Properties predicted by machine learning

Task: estimate the ML-r²SCAN result for Pt3Ga7Pd2 in P-1, triclinic.
Answer: energy of formation -0.59 eV per atom

Q: What does ML-HSE06 give for AlIn2GaSb2As2 in C2/c, monoclinic?
A: The energy of formation is -0.31 eV per atom.

Q: What does ML-BEEF-vdW give for Zr4Pd3Au in Pm, monoclinic?
A: The energy of formation is -0.63 eV per atom.

Task: estimate the ML-r²SCAN result for Zr2RhAl3 in P4/mmm, tetragonal.
Answer: energy of formation -0.69 eV per atom